A fitted model's guesses for real and hypothetical materials:

Co2FeGe [P4/mmm], (100) surface; ML-DFT-r2SCAN; work function φ: 4.38 eV
La2TiAl [Fm-3m], (311) surface; ML-DFT-PBEsol; work function φ: 2.95 eV
La8Mg4InGa7 [P-42m], (100) surface; ML-DFT-r2SCAN; work function φ: 3.23 eV
CaCu6Ni2Ge2B2 [C2/m], (111) surface; ML-DFT-r2SCAN; work function φ: 4.10 eV
Cu2ZrBe [R3m], (10-17) surface; ML-DFT-r2SCAN; work function φ: 3.89 eV
DyNi3As3Au3 [Cmmm], (010) surface; ML-DFT-r2SCAN; work function φ: 4.73 eV
BaPt2BiAs [P2_1/m], (100) surface; ML-DFT-r2SCAN; work function φ: 3.73 eV
Ca2Pd2Si [C2/c], (100) surface; ML-DFT-r2SCAN; work function φ: 2.77 eV
PdAs [Pnma], (101) surface; ML-r²SCAN+rVV10; work function φ: 5.03 eV
Ba3PdP4 [Immm], (114) surface; ML-r²SCAN+rVV10; work function φ: 2.99 eV
Sc4CS3 [Pnnm], (101) surface; ML-r²SCAN+rVV10; work function φ: 3.17 eV
Pt3Se [I-4], (110) surface; ML-DFT-r2SCAN; work function φ: 5.16 eV